Machine-learning estimates, not calculations

Crystal; Method; Remark; Work of separation [J m⁻²]
Ta3B2(110)/Se(10-10); ML-r2SCAN+rVV10; this method failed a lab check: work of separation; 3.96
Hf(10-10)/TiSe2(0001); ML-r2SCAN+rVV10; -; 2.31
V(100)/ScGe(001); ML-r2SCAN+rVV10; -; 3.03
Ta2Si(112)–Cu(111) interface; ML-r2SCAN+rVV10; this method has passed no lab check, and failed one on pairs that react; 3.53
hexagonal NbN(10-11)/BaTe3(101); ML-r2SCAN+rVV10; this method failed a lab check: work of separation; 2.54
hexagonal Si3N4(10-10)/La2GeI2(0001); ML-r2SCAN+rVV10; -; 0.28
MgB2(10-11)/YRh2(111); ML-r2SCAN+rVV10; -; 3.13
Ta2GaC(0001)/YGe(001); ML-r2SCAN+rVV10; -; 3.06
CoB(110)/BaMoO3(100); ML-r2SCAN+rVV10; -; 2.41
InTe(110)/Nb3Ge(110); ML-r2SCAN+rVV10; -; 2.57
Pm-3m VTc(100) on P63/mmc Ru(10-11); ML-r2SCAN+rVV10; -; 5.88
SrMg2Sb2(0001)/Te2O5(001); ML-r2SCAN+rVV10; -; 0.92
Fd-3m SrPd2(111) on R-3 ScCl3(0001); ML-r2SCAN+rVV10; this method failed a lab check: work of separation; 0.53
IrGe4(0001)/Mg2Sn(111); ML-r2SCAN+rVV10; this method failed a lab check: work of separation; 1.34
YMg(110)/trigonal SiO2(10-10); ML-r2SCAN+rVV10; this method failed a lab check: work of separation; 3.43
FeAl6(001)/MgF2(110); ML-r2SCAN+rVV10; this method failed a lab check: work of separation; 0.76